Rough figures, taken from calculations and perturbed at random.

The table lists the approximate r²SCAN lowest energy found relative to the nearest pair (charge +3, 4.83 Å apart) for a vacant O site next to a Nb dopant on a Sn site (VO–NbSn) in rutile stannic oxide (No. 136) as -0.03 eV.
[approximate r²SCAN] The lowest energy found relative to the nearest pair (charge +2, 3.64 Å apart) for Hf on Al's site next to S on N's site in wurtzite AlN (P63mc) is about -0.33 eV.
With approximate r²SCAN, the lowest energy found relative to the nearest pair (charge 0, 3.45 Å apart) for a Ga dopant on a Ge site next to a F dopant on an O site (GaGe–FO) in rutile germanium oxide (No. 136) is 0.43 eV.
Using approximate r²SCAN, we find that the lowest energy found relative to the nearest pair (charge -2, 3.89 Å apart) for an Al dopant on a Si site next to an Al dopant on a Si site (AlSi–AlSi) in β-silicon nitride is about -0.35 eV.
The approximate r²SCAN lowest energy found relative to the nearest pair (charge +2, 4.5 Å apart) for a Sn dopant on a Ga site next to a C dopant on a Ga site (SnGa–CGa) in gallium(III) nitride is about -0.12 eV.
In approximate r²SCAN, the lowest energy found relative to the nearest pair (charge -2, 4.41 Å apart) associated with a vacant Sc site next to a F dopant on an O site (VSc–FO) in cubic scandium(III) oxide is about 0.58 eV.
Using approximate r²SCAN, we find that the lowest energy found relative to the nearest pair (charge +2, 3.74 Å apart) for a vacant N site next to a Zn dopant on a Ga site (VN–ZnGa) in gallium(III) nitride is about 1.1 eV.
